Machine-learning estimates, not calculations

1. Ge (110) covered by ScRh₃ (100): surrogate r²SCAN+rVV10 (remark: this method failed a lab check: work of separation) ideal work of separation (W_sep) 4.2 J/m²
2. LaCu₂ (10-11) covered by Cu₃Ge (001): surrogate r²SCAN+rVV10 ideal work of separation (W_sep) 2.4 J/m²
3. Ti₂C (100) covered by HfGe₂ (010): surrogate r²SCAN+rVV10 ideal work of separation (W_sep) 2.8 J/m²
4. Tl (0001) in contact with C40-type VSi₂ (0001): surrogate r²SCAN+rVV10 (remark: this method has passed no lab check, and failed one on pairs that react) separation work 1.4 J/m²
5. P63/mcm Hf5Ge3(0001) on P-3m1 Ge2As2Te5(0001): surrogate r²SCAN+rVV10 (remark: this method failed a lab check: work of separation) ideal work of separation (W_sep) 2.5 J/m²
6. CaMg₂Sb₂ (0001) covered by GaAs (111)A: surrogate r²SCAN+rVV10 ideal work of separation (W_sep) 0.9 J/m²
7. SiSe₂ (010) covered by TiSi₂ (010) [Fddd]: surrogate r²SCAN+rVV10 (remark: this method failed a lab check: work of separation) ideal work of separation (W_sep) 0.7 J/m²
8. LaSeF (10-12) covered by Nb (110): surrogate r²SCAN+rVV10 (remark: this method failed a lab check: work of separation) ideal work of separation (W_sep) 1.8 J/m²
9. Cu₂CdSnTe₄ (001) covered by CoGa (110): surrogate r²SCAN+rVV10 (remark: this method failed a lab check: work of separation) ideal work of separation (W_sep) 1.3 J/m²
10. AlSb (100) covered by HoS (100): surrogate r²SCAN+rVV10 (remark: this method failed a lab check: work of separation) ideal work of separation (W_sep) 1.1 J/m²
11. SiO₂ (110) [I-42d] covered by V₂AlC (0001): surrogate r²SCAN+rVV10 (remark: this method failed a lab check: work of separation) ideal work of separation (W_sep) 2.7 J/m²
12. InGaP₂ (112) [zincblende (110)] covered by LaGaO₃ (100): surrogate r²SCAN+rVV10 ideal work of separation (W_sep) 1.5 J/m²
13. Fd-3m Ge(111) on R-3 La4Ti3O12(01-12): surrogate r²SCAN+rVV10 ideal work of separation (W_sep) 1.1 J/m²
14. BAs (111)B covered by PrH₂ (111): surrogate r²SCAN+rVV10 (remark: this method failed a lab check: work of separation) ideal work of separation (W_sep) 1.8 J/m²
15. TiO₂ (101) [P4₂/mnm] covered by HfB₂ (11-20): surrogate r²SCAN+rVV10 (remark: this method failed a lab check: work of separation) ideal work of separation (W_sep) 2.2 J/m²
16. Cu₂HgSiTe₄ (001) covered by K₂MgH₄ (001): surrogate r²SCAN+rVV10 ideal work of separation (W_sep) 0.6 J/m²
17. ScAuSn (100) covered by WB (112): surrogate r²SCAN+rVV10 (remark: this method failed a lab check: work of separation) ideal work of separation (W_sep) 2.6 J/m²
18. Pm-3m MgPd(100) on P312 SrGeTeO6(11-20): surrogate r²SCAN+rVV10 (remark: this method failed a lab check: work of separation) ideal work of separation (W_sep) 2.6 J/m²
19. R-3m NaRhO2(10-14) on Pa-3 MgSe2(110): surrogate r²SCAN+rVV10 ideal work of separation (W_sep) 1.1 J/m²
20. Pnma Ni2Ge(101) on P-31m Ta2N(10-10): surrogate r²SCAN+rVV10 ideal work of separation (W_sep) 3.7 J/m²
21. Co₃O₄ (100) covered by NbAs (001): surrogate r²SCAN+rVV10 (remark: this method failed a lab check: work of separation) ideal work of separation (W_sep) 3.9 J/m²
22. P4/nmm CaHBr(001) on Fd-3m La2Sn2O7(100): surrogate r²SCAN+rVV10 ideal work of separation (W_sep) 0.5 J/m²
23. Pm-3m TiTc(100) on F-43m ZnSe(100): surrogate r²SCAN+rVV10 (remark: this method failed a lab check: work of separation) ideal work of separation (W_sep) 2.1 J/m²
24. Pna21 MgSiN2(010) on R-3c TeO3(01-12): surrogate r²SCAN+rVV10 ideal work of separation (W_sep) 3.3 J/m²